Properties predicted by machine learning for possibly hypothetical materials

crystal, method, remark, static dielectric constant
a-Ag29Ge28Te17Se26, ML-r²SCAN, a learned potential made the glass, 23.3
a-Hf0.66Mg0.28Sr0.06O0.342N0.879, ML-r²SCAN, a learned potential made the glass, 21.1
a-Al0.51Ca0.23Mg0.16Si0.1O0.622N0.489, ML-r²SCAN, a learned potential made the glass, 10.7
amorphous 70.1ZrO2·13.6La2O3·9.7Al2O3·6.5Y2O3, ML-r²SCAN, a learned potential made the glass, 21.6